Machine-learning estimates, not calculations

L12 TmIn₃(111) on tetragonal ZnGeAs₂(101) / ML-r2SCAN+rVV10 (remark: this method failed a lab check: work of separation) / work of interfacial separation: 1.13 J/m2
P63/mmc Ti2InN(0001) on R-3m PtTe(0001) / ML-r2SCAN+rVV10 / work of interfacial separation: 2.72 J/m2
P-3m1 MgBr2(0001) on C2/c BiO2(111) / ML-r2SCAN+rVV10 / work of interfacial separation: 0.27 J/m2
tetragonal LaCuOS(102) on cubic RbCl(110) / ML-r2SCAN+rVV10 / work of interfacial separation: 0.47 J/m2
cubic Laves phase LuIr₂(110) on γ-Sr₂GeSe₄(010) / ML-r2SCAN+rVV10 (remark: this method failed a lab check: work of separation) / work of interfacial separation: 1.8 J/m2
D03-ordered Fe₃Al(100) on hexagonal CrSb(101̄0) / ML-r2SCAN+rVV10 / work of interfacial separation: 3.23 J/m2
Fm-3m ErSb(100) on P4/mmm NbRu(110) / ML-r2SCAN+rVV10 / work of interfacial separation: 2.6 J/m2
face-centered cubic Rh(111) on hexagonal Zr(0001) / ML-r2SCAN+rVV10 / work of interfacial separation: 5.69 J/m2
Pb(111)/MgSiN₂(100) / ML-r2SCAN+rVV10 (remark: this method failed its lab check) / work of separation (WoS): 0.97 J/m2
C15 PrPt₂(110) on cubic K₂SiF₆(110) / ML-r2SCAN+rVV10 (remark: this method failed a lab check: work of separation) / work of interfacial separation: 0.77 J/m2
P63/mmc Be(0001) on P42/mnm MoO2(101) / ML-r2SCAN+rVV10 / work of interfacial separation: 2.68 J/m2
tetragonal Nb₃Si(110) on hexagonal AlN(112̄0) / ML-r2SCAN+rVV10 (remark: this method failed a lab check: work of separation) / work of interfacial separation: 3.17 J/m2
cubic Cu₃Au(100) on orthorhombic CuSbS₂(001) / ML-r2SCAN+rVV10 (remark: this method failed a lab check: work of separation) / work of interfacial separation: 1.45 J/m2
P-62m Pt2Ge(10-10) on Pm-3n Nb3Au(110) / ML-r2SCAN+rVV10 / work of interfacial separation: 4.71 J/m2
hexagonal VB₂(101̄1) on tetragonal Pt₂Si(112) / ML-r2SCAN+rVV10 / work of interfacial separation: 2.72 J/m2
hexagonal ZrNi₃(0001) on monoclinic MnPS₃(001) / ML-r2SCAN+rVV10 (remark: this method failed a lab check: work of separation) / work of interfacial separation: 1.52 J/m2
β-SiB₃(010) on hexagonal CrSi₂(101̄0) / ML-r2SCAN+rVV10 / work of interfacial separation: 3.08 J/m2
P-3m1 Ag2F(01-11) on P-4m2 InGaP2(100) [zincblende (110)] / ML-r2SCAN+rVV10 (remark: this method failed a lab check: work of separation) / work of interfacial separation: 1.09 J/m2
perovskite Ti₃AlN(111) on orthorhombic AuSn₄(001) / ML-r2SCAN+rVV10 / work of interfacial separation: 2.46 J/m2
La(001)/LiTaO₃(101̄0) / ML-r2SCAN+rVV10 (remark: this method failed a lab check: a work of adhesion's change between two substrates) / work of separation (WoS): 1.54 J/m2
tetragonal ScVO₄(100) on cubic Mg₂Ge(110) / ML-r2SCAN+rVV10 / work of interfacial separation: 1.33 J/m2
tetragonal Nb₄O₅(101) on hexagonal Zr(0001) / ML-r2SCAN+rVV10 / work of interfacial separation: 3.48 J/m2
FeB-type ZrGe(001) on tetragonal Ca₄As₂O(101) / ML-r2SCAN+rVV10 (remark: this method failed a lab check: work of separation) / work of interfacial separation: 1.31 J/m2
Pm-3m Ni3Si(100) on P-1 HfZrO4(101) [baddeleyite (-101)] / ML-r2SCAN+rVV10 (remark: this method failed a lab check: work of separation) / work of interfacial separation: 1.76 J/m2